Provenance: each value below was estimated by a machine-learned model emulating the named method, and none was calculated or measured. Some random noise has been added.

Density functional theory with surrogate HSE06 puts the E_bind (neutral defects, isolated defects minus complex) for interstitial Al next to interstitial Cr in HfZrO4 (Pc, an ordered alloy) at about -0.5 eV.
Note on interstitial B placed at the lanthanum monosilicide (FeB type)-on-germanium (110) interface (remark: an idealized interface): bulk-to-interface transfer energy (dopant energy at the best interface site minus that in the semiconductor) with surrogate r²SCAN is -2.12 eV.
Using surrogate HSE06, we find that the binding energy (positive if they attract) (between neutral defects) for a vanadium interstitial defect adjacent to a Ca atom occupying a Zn lattice site in zinc telluride is 0.5 eV.
Method: surrogate HSE06; property: binding energy (positive if they attract) (between neutral defects); structure: the Cl(i)–Br(Si) pair in Si; value: 2.5 eV.
For the relaxed separation work (lower of the values for leaving the impurity on the film or on the substrate) for the interface between tin (100) and rock salt-structured tantalum nitride (110) containing a sheet density of 6.1e14 S atoms per cm² (remark: not checked against measurements), the surrogate r²SCAN value is 0.30 J/m^2.
The value we adopt for the surrogate HSE06 binding energy (positive if they attract) (between neutral defects) of the complex formed by a S interstitial and a Zn interstitial in zinc-blende GaP is 2.0 eV.
With exchange and correlation described by surrogate HSE06, the binding energy Eb (neutral pair from neutral constituents, isolated defects minus complex) for a Ba atom occupying a Ge lattice site paired with an interstitial Co atom (Ba(Ge)–Coᵢ) in zinc-blende Si₀.₅Ge₀.₅ (ordered alloy) is 2.5 eV.
The incremental interstitial binding energy that surrogate HSE06 assigns to a complex of one vacancy and one Zn on adjoining lattice sites in Ge after capturing the B_i defect (remark: all defects neutral) is 4.7 eV.
System: an extra W atom between lattice sites at the YGa₂/silicon (100) interface (remark: an idealized interface); functional: surrogate r²SCAN; segregation energy (energy change on moving the dopant from inside the semiconductor to its most stable interface site): -2.54 eV.
Q: What is the surrogate r²SCAN work of adhesion (energy per area to part the interface into relaxed surfaces, leaving the impurity where the energy is lower) for the scandium (0001)/Ta-ended ditantalum boride (001) junction incorporating 14.0 atoms/nm² of C (remark: not checked against measurements)? A: about 3.50 J/m^2.
Note that the surrogate HSE06 Eb for neutral defects (energy released on pairing) for the Co_B–Cr_B complex in h-BN is about 1.2 eV.
Turning to interstitial Ru paired with interstitial Hf in zinc-blende aluminum arsenide (F4̄3m), the surrogate HSE06 binding energy (positive if they attract) (between neutral defects) amounts to 1.88 eV.
